Surrogate-model predictions

Task: estimate the estimated r2SCAN+rVV10 result for the Mo-ended A15-type Mo3Si(110)/Bi(0001) interface (remark: this method has passed no lab check, and failed one on pairs that react).
Answer: work of interfacial separation per unit area 2.64 J/m^2

Q: What does estimated r2SCAN+rVV10 give for a Bi(0001) (R-3m)/Nb(110) (Im-3m) stack?
A: The interface separation energy is 1.47 J/m^2.

Task: estimate the estimated r2SCAN+rVV10 result for a Rb2S(111) (Fm-3m)/GeO2(10-10) (P3121) stack.
Answer: interface separation energy 0.79 J/m^2

Task: estimate the estimated r2SCAN+rVV10 result for Sn(100) on BaWO4(001) (scheelite structure) (remark: this method failed a lab check: a work of adhesion's change between two substrates).
Answer: work of interfacial separation per unit area 0.33 J/m^2

Task: estimate the estimated r2SCAN+rVV10 result for the CrB-type VB(111)/Au(111) interface (remark: this method has passed no lab check, and failed one on pairs that react).
Answer: work of interfacial separation per unit area 3.01 J/m^2

Q: What does estimated r2SCAN+rVV10 give for a Ta(111) (Im-3m)/La2O3(0001) (P-3m1) stack (remark: this method failed a lab check: work of separation)?
A: The interface separation energy is 2.06 J/m^2.

Task: estimate the estimated r2SCAN+rVV10 result for a Cu3Al(021) (Pmmn)/B6As(01-12) (R-3m) stack (remark: this method failed a lab check: work of separation).
Answer: interface separation energy 2.66 J/m^2

Task: estimate the estimated r2SCAN+rVV10 result for Pm-3m NdZn(110) on Fm-3m KI(110) (remark: this method failed a lab check: work of separation).
Answer: interface separation energy 0.53 J/m^2

Task: estimate the estimated r2SCAN+rVV10 result for Im-3m W(100) on I-42m Ag2BaGeS4(110) (remark: this method failed a lab check: work of separation).
Answer: interface separation energy 2.57 J/m^2

Task: estimate the estimated r2SCAN+rVV10 result for the Mo-ended A15-type Mo3Si(110)/Al(111) interface (remark: this method has passed no lab check, and failed one on pairs that react).
Answer: work of interfacial separation per unit area 4.25 J/m^2

Q: What does estimated r2SCAN+rVV10 give for Fm-3m Yb(100) on R-3m MoB2(10-14)?
A: The interface separation energy is 2.56 J/m^2.

Task: estimate the estimated r2SCAN+rVV10 result for Im-3m Fe(100) on P4/nmm LaCuOS(001) (remark: this method failed a lab check: work of separation).
Answer: interface separation energy 2.25 J/m^2

Task: estimate the estimated r2SCAN+rVV10 result for a TlBr(100) (Pm-3m)/Si3Ge(210) (P-4m2) [diamond structure (310)] stack.
Answer: interface separation energy 0.6 J/m^2

Task: estimate the estimated r2SCAN+rVV10 result for a Mo5Si3(100) (I4/mcm)/Al2O3(01-12) (R-3c) stack (remark: this method failed a lab check: work of separation).
Answer: interface separation energy 1.86 J/m^2

Task: estimate the estimated r2SCAN+rVV10 result for P4/mmm MnAl(001) on P-4m2 AlInP2(100) [zincblende (110)] (remark: this method failed a lab check: work of separation).
Answer: interface separation energy 2.31 J/m^2

Task: estimate the estimated r2SCAN+rVV10 result for a CoGe2(110) (Cmce)/Ta3AlC2(0001) (P63/mmc) stack.
Answer: interface separation energy 4.54 J/m^2

Task: estimate the estimated r2SCAN+rVV10 result for an AlInAs2(100) (P-4m2) [zincblende (110)]/ZnCr2O4(110) (Fd-3m) stack.
Answer: interface separation energy 1.85 J/m^2

Task: estimate the estimated r2SCAN+rVV10 result for a VB2(10-12) (P6/mmm)/HfSiO4(110) (I41/amd) stack (remark: this method failed a lab check: work of separation).
Answer: interface separation energy 1.16 J/m^2

Task: estimate the estimated r2SCAN+rVV10 result for a Nb(110) (Im-3m)/ZrPtGe(100) (Pnma) stack.
Answer: interface separation energy 3.79 J/m^2

Q: What does estimated r2SCAN+rVV10 give for P63/mmc NiSb(10-11) on P-3m1 ZrS2(0001) (remark: this method failed a lab check: work of separation)?
A: The interface separation energy is 1.03 J/m^2.

Q: What does estimated r2SCAN+rVV10 give for a Cu2ZnSiTe4(001) (I-42m)/Ba2BiSbO6(01-12) (R-3) stack?
A: The interface separation energy is 0.85 J/m^2.

Task: estimate the estimated r2SCAN+rVV10 result for R-3m PdCoO2(0001) on R-3c InF3(10-14) (remark: this method failed a lab check: work of separation).
Answer: interface separation energy 2.01 J/m^2

Task: estimate the estimated r2SCAN+rVV10 result for the rhenium diboride-type ReB2(10−10)/CuAu(101) interface (remark: this method has passed no lab check, and failed one on pairs that react).
Answer: work of interfacial separation per unit area 3.34 J/m^2

Q: What does estimated r2SCAN+rVV10 give for F-43m BAs(111)A on P-3m1 SrZn2P2(0001)?
A: The interface separation energy is 0.62 J/m^2.

Q: What does estimated r2SCAN+rVV10 give for R-3c Al2O3(0001) on Fm-3m Na2S(111)?
A: The interface separation energy is 2.12 J/m^2.

Q: What does estimated r2SCAN+rVV10 give for a TiB2(10-11) (P6/mmm)/Dy(0001) (P63/mmc) stack?
A: The interface separation energy is 3.38 J/m^2.

Task: estimate the estimated r2SCAN+rVV10 result for a TiSi2(010) (Fddd)/Sb2Te3(0001) (R-3m) stack (remark: this method failed a lab check: work of separation).
Answer: interface separation energy 0.88 J/m^2

Task: estimate the estimated r2SCAN+rVV10 result for a MnAs(10-10) (P63/mmc)/Zr(10-11) (P63/mmc) stack.
Answer: interface separation energy 3.16 J/m^2

Q: What does estimated r2SCAN+rVV10 give for I4/mmm Hf3Te2(001) on P42/n Nb3Si(100)?
A: The interface separation energy is 1.45 J/m^2.

Q: What does estimated r2SCAN+rVV10 give for an YAg(110) (Pm-3m)/V3B4(001) (Immm) stack?
A: The interface separation energy is 3.31 J/m^2.

Task: estimate the estimated r2SCAN+rVV10 result for a MgCu2(110) (Fd-3m)/InSe(0001) (R3m) stack (remark: this method failed a lab check: work of separation).
Answer: interface separation energy 0.83 J/m^2

Q: What does estimated r2SCAN+rVV10 give for a HfSi(110) (Pnma)/BaCu4S3(010) (Cmcm) stack (remark: this method failed a lab check: work of separation)?
A: The interface separation energy is 1.29 J/m^2.